Wherever a method is named below, the value is a machine-learned estimate of what it would give, not a calculation or measurement. Some random noise has been added.

Q: What is the ML-predicted r²SCAN relaxed adhesion energy (work per area to split the interface, minimized over which surface keeps the impurity) for tetragonal zirconia-structured HfO₂(001) coated with Rh(001), with 11.0 atoms/nm² of oxygen at the boundary (remark: not checked against measurements)? A: about 0.42 J/m^2.
In the ML-predicted r2SCAN+rVV10 description of Ag(001) bonded to Ta-terminated Ta₂AlC(0001) with nitrogen at a coverage of 0.82 ML in between (remark: this method has passed no lab check, and failed one on pairs that react), the work of separation after relaxation is about 1.41 J/m^2.
As for the Co(0001)/rutile-structured TiO₂(101) junction incorporating boron impurities at 4.0e14 cm⁻² (remark: this method failed a lab check: a work of adhesion's change between two substrates), the interfacial work of separation (both surfaces relaxed, impurity retained by the one that binds it more strongly) with ML-predicted r2SCAN+rVV10 comes out at about 1.4 J/m^2.
In the ML-predicted r²SCAN description of a layer of Re(0001) on a substrate of La₂SiO₅(1̄01) with a sheet density of 4.1e14 carbon atoms per cm² sandwiched between them (remark: not checked against measurements), the film-substrate work of separation (including relaxation, with the impurity remaining on the surface where it is more stable) is 1.07 J/m^2.
According to ML-predicted r²SCAN, the film-substrate work of separation (including relaxation, with the impurity remaining on the surface where it is more stable) for Sn(100) on VC(110) with hydrogen at an areal density of 7.6 nm^-2 where the two meet (remark: not checked against measurements) equals 0.7 J/m^2.
The predicted relaxed work of separation (cost per unit area of detaching the film, with the impurity on the more favourable face) for the Cu(111)/RhSi(001) junction incorporating fluorine at a dose of 1.1e15 cm^-2 (remark: not checked against measurements), using ML-predicted r²SCAN, is about 0.09 J/m^2.
With the ML-predicted r²SCAN functional, the work of separation for the Ag(001)/Ti₂N(101) interface with 5.3 manganese atoms per square nanometre (remark: not checked against measurements) works out to 2.4 J/m^2.
The ML-predicted r2SCAN+rVV10 interfacial work of separation for the Pt₃Sn(111)/TiC(001) interface after the addition of 1.1e15 chlorine atoms per square centimetre (remark: this method has passed no lab check, and failed one on pairs that react) is 0.9 J/m^2.
We report the ML-predicted r2SCAN+rVV10 relaxed work of separation for the Ni(111)-on-VN(110) interface carrying 8.4 atoms of fluorine per square nanometre (remark: this method has passed no lab check, and failed one on pairs that react) as 0.4 J/m^2.
The table lists the ML-predicted r²SCAN relaxed film-substrate work of separation for a film of Zn(0001) on C-terminated WC(0001) with 3.9e14 oxygen atoms per square centimetre at the interface (remark: not checked against measurements) as 3.0 J/m^2.
If ML-predicted r2SCAN+rVV10 is used for Zn(0001) bonded to Ti-terminated Ti₂AlC(0001) with 0.56 ML of manganese in between (remark: this method has passed no lab check, and failed one on pairs that react), the resulting relaxed interfacial work of separation is 3.8 J/m^2.
The ML-predicted r²SCAN relaxed work of separation (impurity left on the energetically preferred surface) for RuAl(110) in contact with ReB₂(112̄0) across an interface containing oxygen at a dose of 1.2e15 cm^-2 (remark: not checked against measurements) is 1.65 J/m^2.
In ML-predicted r²SCAN, the relaxed work of separation (impurity left on the energetically preferred surface) associated with a layer of Ga(010) on a substrate of 4H-structured SiC(112̄0) with 5.6 nitrogen atoms per square nanometre sandwiched between them (remark: not checked against measurements) is 2.8 J/m^2.
